These calculated values have been blurred a little, so none is exact

We ran approximate HSE06 hybrid DFT on a hafnium vacancy complexed with hafnium-site titanium in baddeleyite-type HfO2 (remark: some electrons of Ti_Hf–v_Hf(-5) may be the host's own; Ti_Hf–v_Hf(-5) may not be converged; Ti_Hf–v_Hf can rearrange into a lower defect; v_Hf(-4) may not be converged) and found that its pair binding energy (isolated defects minus complex) for Ti(Hf)^{-} + V(Hf)^{4-} → (Ti(Hf)-V(Hf))^{5-} is -0.42 eV.